Within ML-r2SCAN+rVV10, As14H12FNO2 (Pc) is found to have an electron band mass of 1.29 m_0.
V3Sr2Ba3O12 (I41/acd) was studied in ML-r2SCAN+U, where its electron band mass equals 12.1 m_0.
Within ML-r2SCAN+rVV10, SnIn2Br2Cl2 (C2/m) is found to have an electron band mass of 0.45 m_0.
PdY6Br10 (P-1) was studied in ML-r2SCAN+rVV10, where its electron band mass equals 1.42 m_0.
InCa2Cl5 (P21/c) was studied in ML-r2SCAN+rVV10, where its electron band mass equals 1.47 m_0.
Within ML-r2SCAN meta-GGA, PrLi2K5F10 (Pnma) is found to have an electron band mass of 0.63 m_0.
Within ML-r2SCAN meta-GGA, Ga5As3Te2S (Pmm2) is found to have an electron band mass of 0.117 m_0.
Within ML-r2SCAN meta-GGA, Bi2Cs4O5 (Cm) is found to have an electron band mass of 1.71 m_0.
Mg3K2H8 (Cmmm) was studied in ML-r2SCAN meta-GGA, where its electron band mass equals 0.51 m_0.
Within ML-r2SCAN meta-GGA, Nb7InNa26O32 (P1) is found to have an electron band mass of 0.97 m_0.
Within ML-r2SCAN meta-GGA, Be2SiSe4 (I-4) is found to have an electron band mass of 0.45 m_0.
Within ML-r2SCAN+rVV10, C15H19IO3 (P-1) is found to have an electron band mass of 8.1 m_0.
AgK2P2O7 (C2/c) was studied in ML-r2SCAN meta-GGA, where its electron band mass equals 13.5 m_0.
K3Rb3P4O2 (P-62m) was studied in ML-r2SCAN+rVV10, where its electron band mass equals 0.62 m_0.
Within ML-r2SCAN+U+rVV10, NiSnF6 (P2/m) is found to have an electron band mass of 0.59 m_0.
Within ML-r2SCAN+rVV10, In2Ba4O7 (Cmcm) is found to have an electron band mass of 0.42 m_0.
ScAg3GeO5 (Cc) was studied in ML-r2SCAN meta-GGA, where its electron band mass equals 0.49 m_0.
Ga3YBaO7 (Cmm2) was studied in ML-r2SCAN meta-GGA, where its electron band mass equals 0.40 m_0.
Within ML-r2SCAN+rVV10, PbFrAs (R3m) is found to have an electron band mass of 0.32 m_0.
V3MnO9 (Pnn2) was studied in ML-r2SCAN+U, where its electron band mass equals 5.2 m_0.
Within ML-r2SCAN+rVV10, HfFeI6 (I4/mmm) is found to have an electron band mass of 2.08 m_0.
Within ML-r2SCAN+U, V2O3F3 (P1) is found to have an electron band mass of 3.1 m_0.
Within ML-r2SCAN+U, W2NbCr4O14 (P42nm) is found to have an electron band mass of 1.91 m_0.
AlMnY3S7 (P63) was studied in ML-r2SCAN meta-GGA, where its electron band mass equals 2.8 m_0.
Within ML-r2SCAN+rVV10, YLiCsCl5 (C2/c) is found to have an electron band mass of 1.81 m_0.
CaZrTi2O7 (P-1) was studied in ML-r2SCAN meta-GGA, where its electron band mass equals 6.1 m_0.
Within ML-r2SCAN+rVV10, Ag2BaTe2 (I4/mmm) is found to have an electron band mass of 0.29 m_0.
Within ML-HSE06 with spin-orbit coupling where it matters, over all directions, C4H8GeO8 (P21/c) is found to have an electron band mass of 5.2 m_0.
TiCr2Ga2O6 (C2/m) was studied in ML-r2SCAN meta-GGA, where its electron band mass equals 1.75 m_0.
Mg2CaRbAs3 (Cmmm) was studied in ML-r2SCAN+rVV10, where its electron band mass equals 0.42 m_0.
Within ML-r2SCAN meta-GGA, Ba5Nb4FeSbO19 (I4mm) is found to have an electron band mass of 0.76 m_0.
MnCaB4O8 (P-3) was studied in ML-r2SCAN+U, where its electron band mass equals 1.59 m_0.